BaCd3S4 (P-43m), F on S's site, in the growth that favours it most by ML-r2SCAN+rVV10 with HSE06 band edges (remark: further charges may be stable) → formation energy with Fermi level at valence band top (charge +1) -0.62 eV
SrLaSbTe (R3m) by ML-r2SCAN+rVV10 → cohesive energy with spin-orbit coupling 4.49 eV/atom